crystal & space group & method & result \\
\hline
SrSnAs2 & C2/c, monoclinic & ML-r2SCAN+rVV10 & hole mass 0.87 m₀ \\
Ca16SnV15O48 & C2/m, monoclinic & ML-r2SCAN+U & hole mass 4.9 m₀ \\
Cs2CeRb2Se4 & C2/m & ML-r2SCAN+rVV10 & hole mass 2.52 m₀ \\
Li2MnVF6 & Fddd, orthorhombic & ML-r2SCAN+U & hole mass 24.4 m₀ \\
K2PbUSe4 & P2/m, monoclinic & ML-r2SCAN+rVV10 & hole mass 1.74 m₀ \\
Zr24Ni7PtSe42N6 & P63cm, hexagonal & ML-r2SCAN+rVV10, without spin-orbit coupling, averaged at 300 K, over all directions & avg. mh* 2.65 m₀ \\
AgH14C19BrN2O8 & P63/mmc, hexagonal & ML-r2SCAN+rVV10 & hole mass 7.3 m₀ \\
MgZn2Se3 & Cc, monoclinic & ML-r2SCAN+rVV10 & hole mass 0.87 m₀ \\
LiTl2ScBr6 & Fm-3m & ML-r²SCAN & hole mass 1.19 m₀ \\
xenon difluoride & I4/mmm, tetragonal & ML-r2SCAN+rVV10 & hole mass 2.31 m₀ \\
Ba3Sr3ScMn4O13 & Pnma, orthorhombic & ML-r2SCAN+U & hole mass 2.08 m₀ \\
Cs2Ag2HfTe4 & C222, orthorhombic & ML-r2SCAN+rVV10 & hole mass 0.71 m₀ \\
MgBe25Te26 & P3, trigonal & ML-r²SCAN & hole mass 0.54 m₀ \\
Cs2ReI6 & Fm-3m, cubic & ML-r2SCAN+rVV10 & hole mass 1.27 m₀ \\
Mg14MnTiO16 & Pmmm, orthorhombic & ML-r2SCAN+U & hole mass 20.5 m₀ \\
zinc carbonate & P321, trigonal & ML-r²SCAN & hole mass 2.57 m₀ \\
Zn2GaGeI3 & Pmm2 & ML-r2SCAN, without spin-orbit coupling, averaged at 300 K & avg. mh* 0.288 m₀ \\
Ba2SnO2S2 & C2/m, monoclinic & ML-r²SCAN & hole mass 1.46 m₀ \\
Cs2Ag2ZrSe4 & C222, orthorhombic & ML-r2SCAN+rVV10 & hole mass 1.00 m₀ \\
KInGa2Cl8 & P-3m1, trigonal & ML-r2SCAN+rVV10 & hole mass 5.0 m₀ \\
Rb2Fe2SnSi5O16 & P1, triclinic & ML-r2SCAN+U & hole mass 10.8 m₀ \\
YInS3 & P21/m, monoclinic & ML-r²SCAN & hole mass 1.31 m₀ \\
Sr2Y2Se5 & P-1 & ML-r²SCAN & hole mass 0.86 m₀ \\
SrZnCr2O8 & R-3, rhombohedral & ML-r²SCAN & hole mass 3.5 m₀ \\